Learned estimates of DFT results (not simulated directly):

With ML-r2SCAN, we obtain for a Cr3Ga/CdSe(0001) Schottky junction an interface energy of 1.3 J/m².